CaYAlO4 (I4mm) by ML-DD-r2SCANH with spin-orbit coupling → predicted band gap 6.37 eV